* monoclinic Ge2O6Zr (C2/c, monoclinic), chlorine substituting for oxygen, in the growth that favours it most: ML-r2SCAN with HSE06 band edges (remark: further charges may be stable) defect formation energy with EF halfway between the VBM and CBM 0.63 eV
* PbNiAtO6 (P312): ML-HSE06 estimated Eg 0.00 eV
* WS2(0001) [P63/mmc]/CuGaS2(110) [I-42d] heterojunction: ML-r2SCAN+rVV10 with HSE06 band edges valence band step from CuGaS2 to WS2 0.57 eV
* triclinic MoNb2O8 (P1, triclinic), platinum substituting for niobium: ML-r2SCAN with HSE06 band edges (remark: further charges may be stable) ε(0/−) − Ev 1.70 eV
* hexagonal GaGePt2Zr4 (P-6, hexagonal): ML-r2SCAN E_form -0.94 eV per atom
* trigonal PoTe3Y (P-31m, trigonal), antimony substituting for tellurium: ML-r2SCAN+rVV10 with HSE06 band edges (remark: further charges may be stable) ε(+/0) − Ev 0.11 eV
* rhombohedral Ca3Ni8Pd (R-3m, rhombohedral): ML-r2SCAN E_form -0.18 eV per atom
* amorphous Ti60Si28Gd12 oxide: an ML model of a learned potential mass per unit volume 3.88 g/cm3
* Ca2YTaN4 (P2/m): ML-r2SCAN mh* 0.51 m₀
* amorphous SiO2/HfO2 interface modified by an oxide layer of 75 at.% La and 25 at.% Sc on a cation basis: ML-r2SCAN (remark: a learned potential made the glass; this method failed a lab check; the HfO2 is largely crystalline) shift in threshold voltage -0.540 V
* rhombohedral Al2NiO4 (R-3, rhombohedral): ML-r2SCAN0 (remark: without LO-TO splitting) highest Γ-point phonon frequency 883 cm⁻¹
* rhombohedral HgInSbTe (R3m, rhombohedral), (01-18) facet: ML-r2SCAN surface energy 0.28 J m-2